Machine-learning estimates for known or invented materials (not first-principles results).

- amorphous SiO₂–HfO₂ dielectric stack incorporating a layer of Ra–Gd–O with cation fractions of 75% Ra and 25% Gd: ML-r2SCAN (remark: a learned potential made the glass; this method failed a lab check; the HfO2 is largely crystalline) threshold shift -0.967 V
- AgCuGaBS₄ in Pc: ML-r2SCAN+rVV10 formation energy -0.51 eV per atom
- amorphous Ba38Zr32Ta30 oxide: ML-r2SCAN+rVV10 (remark: a learned potential made the glass) formation energy -3.39 eV/atom
- ScB2 on InGaAs2(001): ML-r2SCAN interface energy 0.85 J/m²
- interface of Al₀.₀₆₂₅Ga₀.₉₃₇₅As₀.₄₃₇₅Sb₀.₅₆₂₅ with Al₀.₆₈₇₅In₀.₃₁₂₅As, strained to GaP (110): ML-HSE06+SOC (remark: this method failed a lab check) electron barrier from the first layer into the second -0.08 eV
- WS₂ (0001) contacted by Mn₅Ge₃ (0001): ML-r2SCAN+rVV10 with HSE06 band edges (remark: this method failed a lab check) electron barrier 0.53 eV
- YIn2Bi in P4/mmm: ML-r2SCAN+rVV10 plasma frequency 6.33 eV
- interface of In₀.₆₂₅Ga₀.₃₇₅As₀.₉₃₇₅P₀.₀₆₂₅ with Al₀.₁₈₇₅Ga₀.₈₁₂₅P₀.₀₆₂₅Sb₀.₉₃₇₅, strained to InAs (110): ML-HSE06+SOC (remark: this method failed a lab check) hole barrier from the first layer into the second -0.42 eV